Surrogate-model predictions

According to ML-predicted HSE, the niobium–titanium complex (Nb_Al–Ti_Al) in sapphire (aluminum oxide) (remark: shallow levels aren't counted) has a transition level above valence band (0/-1) of 6.1 eV.

According to estimated HSE, the phosphorus–iron complex (P_C–Fe_i) in carbon [Fd-3m] (remark: shallow levels aren't counted) has a transition level above valence band (+2/+1) of 2.24 eV.

According to estimated HSE, the tungsten–copper complex (W_Zr–Cu_i) in baddeleyite (zirconium dioxide) (remark: shallow levels aren't counted) has a transition level above valence band (-2/-3) of 5.12 eV.

According to estimated HSE, the fluorine–iron complex (F_i–Fe_i) in c-silicon (remark: shallow levels aren't counted) has a transition level above valence band (+1/0) of 0.33 eV.

At the ML-HSE level, the oxygen–cobalt complex (O_C–Co_i) in 4H-silicon carbide (remark: shallow levels aren't counted) shows a transition level above valence band (+3/+2) of 0.79 eV.

According to ML-HSE, Cd on Zr's site next to interstitial N in HfZrO4 [Pc] (an ordered alloy) (remark: shallow levels aren't counted) has a transition level above valence band (+1/0) of 1.63 eV.

At the ML-HSE level, a defect pair of an O self-interstitial and a K dopant on a Zn site in IGZO (InGaZnO₄) [P2/m, monoclinic] (ordered arrangement of the alloy atoms) (remark: shallow levels aren't counted) shows a transition level above valence band (0/-1) of 1.41 eV.

According to estimated HSE, the silver–scandium complex (Ag_Hf–Sc_Hf) in m-hafnia (remark: shallow levels aren't counted) has a transition level above valence band (-2/-3) of 2.04 eV.

According to ML-predicted HSE, the strontium–zinc complex (Sr_Zn–Zn_S) in cubic zinc sulphide (remark: shallow levels aren't counted) has a transition level above valence band (-1/-2) of 3.25 eV.

According to estimated HSE, the vacancy–beryllium complex (V_N–Be_i) in hexagonal gallium(III) nitride (remark: shallow levels aren't counted) has a transition level above valence band (+3/+1) of 1.56 eV.

According to ML-predicted HSE, the aluminum–molybdenum complex (Al_Ga–Mo_Ga) in monoclinic gallium(III) oxide (remark: shallow levels aren't counted) has a transition level above valence band (+3/+2) of 1.32 eV.

At the ML-predicted HSE level, the carbon–gallium complex (C_N–Ga_B) in c-boron nitride (remark: shallow levels aren't counted) shows a transition level above valence band (0/-1) of 1.38 eV.

According to estimated HSE, the carbon–beryllium complex (C_O–Be_i) in rutile germania [P4_2/mnm] (remark: shallow levels aren't counted) has a transition level above valence band (+1/0) of 1.76 eV.

At the ML-HSE level, the sodium–vacancy complex (Na_Si–V_O) in hafnium orthosilicate [I4_1/amd] (remark: shallow levels aren't counted) shows a transition level above valence band (+2/+1) of 0.71 eV.

At the estimated HSE level, the arsenic–titanium complex (As_Ga–Ti_Ga) in cubic gallium(III) arsenide (remark: shallow levels aren't counted) shows a transition level above valence band (+2/+1) of 0.35 eV.

At the ML-estimated HSE level, the cobalt–copper complex (Co_i–Cu_i) in tungstenite (tungsten disulphide) [P6_3/mmc] (remark: shallow levels aren't counted) shows a transition level above valence band (+2/+1) of 0.75 eV.

At the surrogate HSE level, the lithium–manganese complex (Li_i–Mn_i) in diamond-cubic germanium (remark: shallow levels aren't counted) shows a transition level above valence band (+1/0) of 0.67 eV.

According to surrogate HSE, Ba on Si's site next to Mg on Si's site in α-quartz SiO2 [P3221] (remark: shallow levels aren't counted) has a transition level above valence band (0/-1) of 3.06 eV.

According to ML-HSE, Li on Be's site next to Si on Be's site in wurtzite BeO [P63mc] (remark: shallow levels aren't counted) has a transition level above valence band (-1/-3) of 8.92 eV.

According to estimated HSE, the arsenic–iron complex (As_In–Fe_i) in zinc-blende indium(III) phosphide (remark: shallow levels aren't counted) has a transition level above valence band (+2/+1) of 0.55 eV.

According to estimated HSE, C on La's site next to interstitial Ni in hexagonal La2O3 [P-3m1] (remark: shallow levels aren't counted) has a transition level above valence band (+2/+1) of 2.58 eV.

According to ML-predicted HSE, the germanium–tantalum complex (Ge_Cu–Ta_Cu) in cuprite copper(I) oxide (remark: shallow levels aren't counted) has a transition level above valence band (+3/+2) of 0.47 eV.

At the ML-HSE level, the carbon–oxygen complex (C_W–O_Se) in 2H-tungsten diselenide (remark: shallow levels aren't counted) shows a transition level above valence band (-1/-2) of 1.02 eV.

At the ML-HSE level, Al on Zn's site next to Re on Zn's site in wurtzite ZnO [P63mc] (remark: shallow levels aren't counted) shows a transition level above valence band (+3/+2) of 1.53 eV.

At the ML-predicted HSE level, the hydrogen–lithium complex (H_i–Li_i) in wurtzite aluminum nitride [P6_3mc] (remark: shallow levels aren't counted) shows a transition level above valence band (+2/0) of 2.59 eV.

At the estimated HSE level, Ag on B's site next to Si on As's site in cubic BAs [F-43m] (remark: shallow levels aren't counted) shows a transition level above valence band (-1/-2) of 1.39 eV.

According to ML-HSE, Fe on Ce's site next to P on O's site in ceria (CeO2) [Fm-3m] (remark: shallow levels aren't counted) has a transition level above valence band (-1/-2) of 2.54 eV.

At the surrogate HSE level, the sodium–strontium complex (Na_Y–Sr_Y) in cubic yttria [Ia-3] (remark: shallow levels aren't counted) shows a transition level above valence band (-1/-2) of 1.46 eV.

According to ML-HSE, the lanthanum–potassium complex (La_Ti–K_i) in anatase titania [I4_1/amd] (remark: shallow levels aren't counted) has a transition level above valence band (+2/+1) of 0.83 eV.

According to ML-predicted HSE, Ba on Zr's site next to Ta on Si's site in ZrSiO4 [I41/amd] (remark: shallow levels aren't counted) has a transition level above valence band (+1/-1) of 1.26 eV.

At the ML-predicted HSE level, the hafnium–iron complex (Hf_In–Fe_i) in bixbyite indium(III) oxide [Ia-3] (remark: shallow levels aren't counted) shows a transition level above valence band (+3/+2) of 1.55 eV.